Approximate values from a learned model

Crystal, Symmetry, Theory, Remark, Predicted band gap [eV]
Y3Pd11W3Au14, No. 166, ML-r2SCAN meta-GGA, -, 0.0
Mo3In, No. 223, ML-r2SCAN meta-GGA, -, 0.0
Ba6Ac6Cu2Ni4N11, No. 15, ML-r2SCAN meta-GGA, -, 0.0
SrAg2RuF8, No. 2, ML-r2SCAN meta-GGA, -, 0.7
Zr8ZnNiRh2, No. 1, ML-r2SCAN meta-GGA, -, 0.0
Rh5AgBi7, No. 44, ML-r2SCAN meta-GGA, -, 0.0
TbRh2Al, Pmma, ML-r2SCAN meta-GGA, 4f levels left out, 0.0
RbInSn2F8, No. 2, ML-r2SCAN meta-GGA, -, 3.6